1. Ni16CoFeMg6 (P-1, No. 2): ML-DFT (r2SCAN) ρ0λ product 13.9 ×10⁻¹⁶ Ω m²
2. Ti3WIr2 (P4/mmm): ML-DFT (r2SCAN) ρ0λ product 13.4 ×10⁻¹⁶ Ω m²